Machine-learning estimates, not calculations

1. lanthanum(111)–BaO-terminated cubic perovskite-type barium titanate (001) interface: surrogate r2SCAN+rVV10 (remark: this method failed a lab check: a work of adhesion's change between two substrates) work of separation 0.99 J/m²